Within ML-HSE06 with spin–orbit coupling, the junction between In$_{x}$Al$_{1-x}$As (x = 0.5) and In$_{0.125}$Al$_{0.875}$As$_{0.625}$Sb$_{0.375}$ (substrate: AlAs(001)) (remark: this method failed a lab check) is found to have a ΔE$_{c}$ (In$_{0.125}$Al$_{0.875}$As$_{0.625}$Sb$_{0.375}$ relative to In$_{0.5}$Al$_{0.5}$As) of 0.01 eV.
KTaO3/LaAl0.5Sc0.5O3 on Ba0.5Pb0.5TiO3(001) was studied in an ML model of a dielectric-dependent hybrid with spin–orbit coupling (remark: this method failed a lab check), where its ΔE$_{c}$ (LaAl$_{0.5}$Sc$_{0.5}$O$_{3}$ relative to KTaO$_{3}$) equals 2.69 eV.
Within ML-r²SCAN+rVV10, Li$_{2}$TlSb (Fm$\bar{3}$m) is found to have a hole effective mass of 0.120 mₑ.
Within ML-r²SCAN and HSE06, Gd$_{3}$GaO$_{6}$ (Cmc2$_{1}$) is found to have a low-frequency dielectric constant of 14.3.